Rough figures, taken from calculations and perturbed at random

monoclinic HfO$_{2}$, aluminum–aluminum complex (AlHf–AlHf) by approximate HSE06 → transition level above valence band (0/-2) 1.42 eV
fluorite CaF$_{2}$, fluorine–hydrogen complex (F$_{\mathrm{i}}$–H$_{\mathrm{i}}$) by approximate HSE06 → binding energy (positive if they attract) (F_i(0) + H_i(+1) → F_i–H_i(+1)) 0.39 eV
orthorhombic Si$_{2}$N$_{2}$O (Cmc2$_{1}$), aluminum–boron complex (AlSi–BSi) by approximate HSE06 → binding energy (positive if they attract) (Al_Si(-1) + B_Si(-1) → Al_Si–B_Si(-2)) -0.71 eV
beta-Ga$_{2}$O$_{3}$, nitrogen–silicon complex (NO–SiGa) by approximate HSE06 (remark: N_O–Si_Ga(+5) is lower with its parts further apart; N_O–Si_Ga(+5) has rearranged away from the named sites; the host may rearrange around N_O–Si_Ga(+5); N_O–Si_Ga(+5) may not be converged) → binding energy (positive if they attract) (N_O(+4) + Si_Ga(+1) → N_O–Si_Ga(+5)) -2.1 eV
wurtzite GaN (P63mc), As on N's site next to Fe on Ga's site by approximate HSE06 → transition level below conduction band (0/-1) 0.25 eV
α-Al$_{2}$O$_{3}$ (R$\bar{3}$c), gallium–nitrogen complex (GaAl–NO) by approximate HSE06 → transition level above valence band (0/-1) 2.4 eV
bixbyite In$_{2}$O$_{3}$, titanium–vacancy complex (TiIn–VO) by approximate HSE06 → binding energy (positive if they attract) (Ti_In(+1) + v_O(+1) + e⁻ → Ti_In–v_O(+1)) -0.22 eV
HfSiO4 (I41/amd), O vacancy by approximate HSE06 → transition level below conduction band (0/-2) 0.95 eV
4H-SiC (P6$_{3}$mc), arsenic–scandium complex (AsSi–ScSi) by approximate HSE06 → binding energy (positive if they attract) (between neutral defects) 3.22 eV
molybdenite (MoS$_{2}$) (P6$_{3}$/mmc), niobium–vacancy complex (NbMo–VMo) by approximate HSE06 → transition level above valence band (0/-1) 0.36 eV
A-La$_{2}$O$_{3}$, aluminum–vacancy complex (AlLa–VLa) by approximate HSE06 (remark: the host may rearrange around Al_La–v_La(-1); Al_La–v_La can rearrange into a lower defect) → transition level above valence band (-1/-3) 1.55 eV
monoclinic ZrO2 (P21/c), Cl on O's site next to Ta on Zr's site by approximate HSE06 → binding energy (positive if they attract) (Cl_O(+1) + Ta_Zr(+1) → Cl_O–Ta_Zr(+2)) 0.28 eV
cubic BN, carbon–vacancy complex (CB–VB) by approximate HSE06 → binding energy (positive if they attract) (C_B(+1) + v_B(-1) → C_B–v_B(0)) 1.35 eV
Ge-I, phosphorus–tin complex (PGe–SnGe) by approximate HSE06 → binding energy (positive if they attract) (between neutral defects) -0.19 eV
diamond cubic Si, selenium–zinc complex (SeSi–ZnSi) by approximate HSE06 → binding energy (positive if they attract) (Fermi level at the conduction band's bottom) 1.46 eV
zinc-blende GaP, magnesium–vacancy complex (MgGa–VP) by approximate HSE06 (remark: v_P can rearrange into a lower defect) → binding energy (positive if they attract) (Fermi level at mid-gap) 1.25 eV
bixbyite Y$_{2}$O$_{3}$, interstitial vanadium diffusion, q = +2, unpaired electrons: 3 by approximate r²SCAN → migration barrier (in all three dimensions) 3.19 eV
zircon-type ZrSiO$_{4}$, interstitial iron (Fe$_{\mathrm{i}}$) diffusion, q = 0, unpaired electrons: 2 by approximate r²SCAN → migration barrier (along [0 0 1]) 0.29 eV
beta-Si$_{3}$N$_{4}$, magnesium–silicon complex (MgSi–SiN) by approximate HSE06 → binding energy (positive if they attract) (Mg_Si(-2) + Si_N(+1) → Mg_Si–Si_N(-1)) -0.25 eV
rhombohedral LaAlO$_{3}$ (R$\bar{3}$c), silicon–vacancy complex (SiAl–VO) by approximate HSE06 → binding energy (positive if they attract) (Fermi level at mid-gap) -0.46 eV
HfZrO4 (Pc), Al on Hf's site next to Mg on Hf's site, an ordered alloy by approximate HSE06 (remark: the host may rearrange around Al_Hf–Mg_Hf(+1); a lower state of Al_Hf–Mg_Hf(+1) may be missing; the host may rearrange around Al_Hf–Mg_Hf(0)) → transition level above valence band (+1/0) 0.82 eV
monoclinic InGaZnO$_{4}$ (P2/m), lithium–zinc complex (LiZn–ZnGa), ordered alloy by approximate HSE06 → binding energy (positive if they attract) (between neutral defects) 0.16 eV
zinc-blende GaAs, arsenic–gallium complex (AsGa–GaAs) by approximate HSE06 → binding energy (positive if they attract) (between neutral defects) 2.99 eV
wurtzite AlN, magnesium–hydrogen complex (Mg$_{\mathrm{Al}}$–H$_{\mathrm{i}}$) by approximate HSE06 → binding energy (positive if they attract) (Mg_Al(-1) + H_i(-1) → Mg_Al–H_i(-2)) -0.5 eV